Surrogate-model predictions

According to surrogate r2SCAN+rVV10, AgCuS(001) (Cmcm) with a Pt2Te3(0001) (R-3m) overlayer (remark: this method failed a lab check: work of separation) has a W_sep of 0.58 J/m².
At the surrogate r2SCAN+rVV10 level, Pnma HfSi(001) on Cmcm Pd3Te2(110) shows a W_sep of 2.95 J/m².
According to surrogate r2SCAN+rVV10, Fm-3m ScB12(100) on Pm-3m NdHg(100) has a W_sep of 3.7 J/m².
According to surrogate r2SCAN+rVV10, the La(111)–NbSi2(0001) interface (remark: this method has passed no lab check, and failed one on pairs that react) has a W_sep of 2.87 J/m².
According to surrogate r2SCAN+rVV10, Au(110) (Fm-3m) with a HgPo(110) (Fm-3m) overlayer has a W_sep of 1.64 J/m².
According to surrogate r2SCAN+rVV10, FeP2(010) (Pnnm) with a MnPt(001) (P4/mmm) overlayer (remark: this method failed a lab check: work of separation) has a W_sep of 2.93 J/m².
According to surrogate r2SCAN+rVV10, HfIr3(100) (Pm-3m) with a Ni3Sn4(100) (C2/m) overlayer has a W_sep of 4.09 J/m².
According to surrogate r2SCAN+rVV10, Nb2Se3(10-1) (P2_1/m) with a ZrN(100) (Fm-3m) overlayer has a W_sep of 1.38 J/m².
According to surrogate r2SCAN+rVV10, TbTe(100) (Fm-3m) with a Ru2B3(10-11) (P6_3/mmc) overlayer has a W_sep of 2.25 J/m².
According to surrogate r2SCAN+rVV10, P6/mmm NbB2(10-11) on P-6m2 WC(10-11) has a W_sep of 3.62 J/m².
At the surrogate r2SCAN+rVV10 level, NbTe4(111) (P4/mcc) with a CaAg(010) (Cmcm) overlayer shows a W_sep of 1.64 J/m².
According to surrogate r2SCAN+rVV10, Ta2C(0001) (P-3m1) with a Ru(10-10) (P6_3/mmc) overlayer has a W_sep of 6.41 J/m².